These calculated values have been blurred a little, so none is exact.

For a vertical PbI2/arsenene heterostructure of monolayers, approximate r²SCAN+rVV10 with HSE06 band edges gives the Ec(top layer) - Ec(bottom layer) as about -0.6 eV.
Approximate HSE06 | the complex formed by a substitutional Ga impurity at the Al site and a substitutional Hf impurity at the Al site (Ga_Al–Hf_Al) in corundum (aluminum(III) oxide) (remark: some electrons of Ga_Al–Hf_Al(-3) may be the host's own) | ε(1-/3-) − Ev | 7.94 eV
We consider aluminum substituted for gallium or indium at the interface between In0.25Ga0.75N and the GaN(0001) substrate (2D concentration of 2.85×10¹⁴ atoms per cm²), for which the approximate HSE06 shift in band alignment of In0.25Ga0.75N with respect to GaN is about 0.04 eV.
Entry for vanadium migration by the vacancy mechanism in Pt (Fm-3m, fcc, on Pt's site, paired with a vacancy of Pt) (remark: In r2SCAN the guest polarises the host, so that the supercell has 14 Bohr magnetons at the lowest form, and 4 at the saddle): approximate r²SCAN vacancy–solute binding energy (positive values indicate attraction) = 0.1 eV.
Entry for diffusion of Ta-site Cu via Ta vacancies in WC-type tantalum(III) nitride (remark: 2 of the search's elastic bands or relaxations gave no result, which could hide a lower path): approximate r²SCAN migration barrier in the (0 0 1) plane = 2.37 eV.
The approximate r²SCAN+rVV10 with HSE06 band edges data give the Ec(film) - Ec(substrate) for As2Te3(100) on a BaSb2O6(10-11) substrate as -0.9 eV.
Here the E_bind (positive = bound) for neutral defects for the complex formed by interstitial H and interstitial H (H_i–H_i) in wurtzite beryllium monoxide (P6_3mc) is given by approximate HSE06 as about 3.92 eV.
In this work, the E_bind (positive = bound) for F_O^{•} + Li_Be′ ⇌ (F_O-Li_Be)^{×} for the complex formed by a substitutional F impurity at the O site and a substitutional Li impurity at the Be site (F_O–Li_Be) in α-beryllium monoxide at the approximate HSE06 level is 1.0 eV.
The approximate r²SCAN value of the grain boundary segregation energy for the lowest-energy site for rhenium in rhodium at 500 K is -0.14 eV.
For the complex formed by a substitutional N impurity at the O site and interstitial H (N_O–H_i) in cubic yttrium sesquioxide (Ia-3) (remark: the host may rearrange around N_O–H_i(+5); N_O–H_i(+5) may not be converged), the Ec − ε(5+/4+) expected from approximate HSE06 is 4.85 eV.
The approximate HSE06 prediction for the migration barrier for 3D percolation of diffusion of interstitial Zr in bixbyite diindium trioxide (+4 charge state) (remark: In r2SCAN a form with the displaced host atom further from the guest, or the host further rearranged, lies up to 0.8 eV below the lowest compact form; The lowest form's or the saddle's largest moves, in the smaller cell and then in HSE06, add up to over 0.8 Å, so HSE06's value is less sure) is 1.63 eV.
For the interface of GaAs on Ge(110), the Ev(GaAs) - Ev(Ge) at the approximate HSE06 level of theory is about -0.58 eV.
If you need the segregation energy relative to bulk silicon for the Si/Si0.75Ge0.25(001) heterostructure with Be replacing an interfacial Ge or Si atom (2D concentration of 1.66×10¹⁴ atoms per cm²) (remark: the alloy is an ordered stand-in), approximate r²SCAN gives -0.24 eV.
With exchange and correlation described by approximate PBE0, the ε(1+/0) − Ev for the complex formed by a substitutional Mo impurity at the In site and interstitial F (Mo_In–F_i) in cubic diindium trioxide is about 3.27 eV.
Q: What is the approximate HSE06 migration barrier for 3D percolation for diffusion of interstitial Sn in bixbyite diindium trioxide (+4 charge state) (remark: In r2SCAN a form with the displaced host atom further from the guest, or the host further rearranged, lies up to 0.9 eV below the lowest compact form; The r2SCAN search in 320 sites also met a path whose top is at only about 1.4 eV; The lowest form's or the saddle's largest moves, in the smaller cell and then in HSE06, add up to over 0.8 Å, so HSE06's value is less sure)? A: about 1.32 eV.
